Machine-learning estimates, not calculations

[estimated HSE06] HfO2 [Pca2_1, orthorhombic], S–Be defect pair (S_O–Be_i): association energy (energy released on pairing) for (S_O–Be_i) (q = +6) formed from S_O (q = +4) + Be_i (q = +2) = -1.06 eV